Formula	Theory	Remark	Gravimetric density [g cm⁻³]
amorphous (Ga2O3)0.614(In2O3)0.14(SiO2)0.246	ML-r2SCAN+rVV10	a learned potential made the glass	5.06
amorphous Co77Hf19Nb4	ML-DFT-r2SCAN	a learned potential made the glass	10.65